ML-r²SCAN+rVV10 gives cubic Ag2O(110)/cubic Si(100) (remark: this method failed a lab check) a work per unit area to separate the interface into two free surfaces of 3.4 J/m2.
ML-r²SCAN+rVV10 predicts that cubic BaF2(111)/hexagonal La(0001) (remark: this method failed a lab check) has a work per unit area to separate the interface into two free surfaces of 0.8 J/m2.
ML-r²SCAN+rVV10 gives tetragonal Ca4P2O(001)/cubic NaI(100) (remark: this method failed a lab check) a work per unit area to separate the interface into two free surfaces of 0.5 J/m2.
ML-r²SCAN+rVV10 predicts that cubic LaN(100)/orthorhombic LaScO3(001) (remark: this method failed a lab check) has a work per unit area to separate the interface into two free surfaces of 1.1 J/m2.
ML-r²SCAN+rVV10 gives orthorhombic PtGe2(010)/orthorhombic InS(010), coincidence cell 2 (remark: this method failed a lab check) a work per unit area to separate the interface into two free surfaces of 1.3 J/m2.
ML-r²SCAN+rVV10 predicts that cubic TaC(100)/monoclinic TaON(100) (remark: this method failed a lab check) has a work per unit area to separate the interface into two free surfaces of 1.6 J/m2.
ML-r²SCAN+rVV10 predicts that P4/mmm MnPt(110) on I-42d CuGaS2(101) (remark: this method failed a lab check) has a work per unit area to separate the interface into two free surfaces of 1.7 J/m2.
ML-r²SCAN+rVV10 gives orthorhombic MoO3(100)/SrHgOS(010) (Cmcm) (remark: this method failed a lab check) a work per unit area to separate the interface into two free surfaces of 0.4 J/m2.
ML-r²SCAN+rVV10 gives hexagonal Ti(10-10)/cubic Cu(111) (remark: this method failed a lab check) a work per unit area to separate the interface into two free surfaces of 3.8 J/m2.
ML-r²SCAN+rVV10 predicts that P21/c Ba3As14(010) on I4/mmm MoSi2(001) (remark: this method failed a lab check) has a work per unit area to separate the interface into two free surfaces of 1.1 J/m2.
ML-r²SCAN+rVV10 gives tetragonal BiOI(001)/rhombohedral RbLuS2(10-11), coincidence cell 2 (remark: this method failed a lab check) a work per unit area to separate the interface into two free surfaces of 0.2 J/m2.
ML-r²SCAN+rVV10 gives TiO2(112) (I41/amd)/tetragonal CuInS2(101), coincidence cell 2 (remark: this method failed a lab check) a work per unit area to separate the interface into two free surfaces of 0.6 J/m2.
ML-r²SCAN+rVV10 predicts that orthorhombic Ir2Si(010)/cubic TmIn3(100) (remark: this method failed a lab check) has a work per unit area to separate the interface into two free surfaces of 3.4 J/m2.
ML-r²SCAN+rVV10 predicts that tetragonal NbPd3(112)/cubic Co(111) (remark: this method failed a lab check) has a work per unit area to separate the interface into two free surfaces of 4.5 J/m2.
ML-r²SCAN+rVV10 predicts that I-42m Zr3GeO8(101) on C2/m AlWO4(20-1) (remark: this method failed a lab check) has a work per unit area to separate the interface into two free surfaces of 1.2 J/m2.
ML-r²SCAN+rVV10 predicts that R-3m Bi2Se3(0001) on I4/mcm TiSb2(112) (remark: this method failed a lab check) has a work per unit area to separate the interface into two free surfaces of 0.6 J/m2.